Predictions of a model fitted to DFT for materials that may not exist:

CaZnSe₂ in R3m, #160, Zn vacancy (V_Zn) diffusion, ion charge: 2, path: the easiest by ML-HSE06 on a learned potential's paths -> migration barrier 0.7 eV
a-SiO₂/Tc₃Mo interface by ML-r2SCAN meta-GGA (remark: a learned potential made the glass) -> unrelaxed work of separation 1.5 J/m²
Fe(110)/1L-WSe₂ by ML-r²SCAN+rVV10 with HSE06 band edges (remark: this method failed a lab check) -> electron barrier 0.8 eV
Pt8Al2Si in P4/mmm, (113) surface by an ML model of the study of adsorption in HSE06 (starting from r²SCAN's structures) -> adsorption energy of H by HSE06 -0.8 eV